## Ca3Rh2Si4 (C2/m)
ML-DFT-r2SCAN results
density: 4.08 g/cm³